Machine-learning estimates.

* Al-La-Ta-Y-O-N glass (cation ratio Al:La:Ta:Y = 58:29:8:5, N/(N+O) = 0.23): ML-r2SCAN+rVV10 (remark: a learned potential made the glass) Young's modulus 113 GPa